At the ML-HSE06+SOC level, Al0.5Ga0.5N/In0.25Al0.75N grown on Al0.1875Ga0.8125N(0001) (remark: this method failed a lab check) shows a conduction-band edge of the second layer above that of the first layer of -0.55 eV.
At the ML-RPBE level, the (01-18) surface plane of rhombohedral Zr3Rh4Bi (R-3m) shows a ΔE_N (RPBE) of -1.01 eV.
According to ML-r²SCAN+rVV10 with HSE06 band edges, ScAl3 (100) on LiH (100) (remark: this method failed a lab check) has a barrier height Φ_Bn of 1.02 eV.
According to ML-r²SCAN+rVV10, CaS (100) on a monoclinic Ga2O3 (100) substrate, coincidence cell 2 (remark: this method failed a lab check) has a work of separation of 0.55 J/m2.